Estimates for ideal, clean interfaces

MgAg (110)/tin disulfide (0001) interface by ML-estimated r2SCAN+rVV10 (remark: this method failed a lab check: work of separation) -> work of separation W_sep 1.22 J/m^2
Co2FeAl (110)/strontium stannate (001) interface by ML-estimated r2SCAN+rVV10 (remark: this method failed a lab check: work of separation) -> work of separation W_sep 2.24 J/m^2
strontium (111) on a Sr-terminated SrVO3 (001) (cubic perovskite structure) substrate by ML-estimated r2SCAN+rVV10 (remark: this method has passed no lab check, and failed one on pairs that react) -> work of separation W_sep 0.84 J/m^2
K2PtS2 (011)/ilmenite-type calcium stannate (01-12) interface by ML-estimated r2SCAN+rVV10 -> work of separation W_sep 0.59 J/m^2
platinum silicide (101)/tantalum digermanide (10-11) interface by ML-estimated r2SCAN+rVV10 -> work of separation W_sep 2.54 J/m^2
monoclinic molybdenum dioxide (010)/titanium dioxide (100) (P42/mnm) interface by ML-estimated r2SCAN+rVV10 (remark: this method failed a lab check: work of separation) -> work of separation W_sep 1.98 J/m^2
F-43m BAs(110) on Fm-3m KF(100) by ML-estimated r2SCAN+rVV10 -> work of separation W_sep 0.28 J/m^2
Im-3m Nb(110) on Pm-3m ScPt3(111) by ML-estimated r2SCAN+rVV10 -> work of separation W_sep 4.5 J/m^2
thorium mononitride (100)/palladium diselenide (001) interface by ML-estimated r2SCAN+rVV10 (remark: this method failed a lab check: work of separation) -> work of separation W_sep 1.75 J/m^2
CuAu (101) on a sodium oxide (111) (antifluorite structure) substrate by ML-estimated r2SCAN+rVV10 (remark: this method failed a lab check: a work of adhesion's change between two substrates) -> work of separation W_sep 0.64 J/m^2
Pm-3m TmIn3(110) on F-43m ZnSe(110) by ML-estimated r2SCAN+rVV10 (remark: this method failed a lab check: work of separation) -> work of separation W_sep 1.02 J/m^2
ScPt3 (100)/indium antimonide (100) interface by ML-estimated r2SCAN+rVV10 (remark: this method failed a lab check: work of separation) -> work of separation W_sep 2.78 J/m^2
Na3OCl (110)/TmNiSb (110) interface by ML-estimated r2SCAN+rVV10 -> work of separation W_sep 1.31 J/m^2
zirconium tritelluride (001)/sodium pentasulfide (110) interface by ML-estimated r2SCAN+rVV10 (remark: this method failed a lab check: work of separation) -> work of separation W_sep 0.21 J/m^2
niobium tetratelluride (100)/magnesium oxide (100) interface by ML-estimated r2SCAN+rVV10 (remark: this method failed a lab check: work of separation) -> work of separation W_sep 0.37 J/m^2
scandium monosulfide (100)/polar orthorhombic zirconia (110) interface by ML-estimated r2SCAN+rVV10 (remark: this method failed a lab check: work of separation) -> work of separation W_sep 1.78 J/m^2
TbMg (100)/nickel germanide (001) interface by ML-estimated r2SCAN+rVV10 -> work of separation W_sep 3.14 J/m^2
titanium disilicide (010) (Fddd)/silver gallium selenide (110) interface by ML-estimated r2SCAN+rVV10 (remark: this method failed a lab check: work of separation) -> work of separation W_sep 1.26 J/m^2
LiPd (10-11)/cesium auride (110) interface by ML-estimated r2SCAN+rVV10 (remark: this method failed a lab check: work of separation) -> work of separation W_sep 0.95 J/m^2
nickel disilicide (111)/mercuric fluoride (111) interface by ML-estimated r2SCAN+rVV10 (remark: this method failed a lab check: work of separation) -> work of separation W_sep 2.13 J/m^2
zirconium disilicide (001)/hafnium monosilicide (001) interface by ML-estimated r2SCAN+rVV10 -> work of separation W_sep 2.38 J/m^2
magnesium diboride (10-11)/cubic carbon (111) interface by ML-estimated r2SCAN+rVV10 (remark: this method failed a lab check: work of separation) -> work of separation W_sep 4.41 J/m^2
indium phosphide (110)/potassium iodide (110) interface by ML-estimated r2SCAN+rVV10 -> work of separation W_sep 0.31 J/m^2
palladium (001) on a niobium monoboride (111) (CrB structure) substrate by ML-estimated r2SCAN+rVV10 (remark: this method has passed no lab check, and failed one on pairs that react) -> work of separation W_sep 4.8 J/m^2